Estimates, from a fitted model

Columns: ML-estimated band gap [electron-volts]; ML-estimated fusion temperature [K]; ML-estimated highest optical mode frequency [cm⁻¹]
KFeSe4: 1.21 825 300
Zn3SrV8O16: 1.22 1998 720
Rb2Ge3(LaS5)2: 3.16 1190 450
Sr4N6O19 (P3): 4.66 900 1500
CeBi5BrO11: 2.28 1180 690
Zn0.93Mn0.07Te (F-43m): 2.30 1356 210
Tm5Cr2Se0.75S11.25: 1.34 1669 380
K3Zr4Na2F23: 8.41 875 640
Ca2Dy4Zn3In2S14: 2.70 1471 380
Cs2NaNdPdF10: 2.98 892 580
NiFe0.98Mn0.02O2: 2.55 1771 530
Cs3Bi1.04Sb0.96Br9: 2.39 928 210
CuHgAsO3: 2.05 885 760
Mo0.04W0.96S2: 2.07 1662 450
HIrSe2: 1.22 1079 1300
I0.4F1.6: 4.14 323 660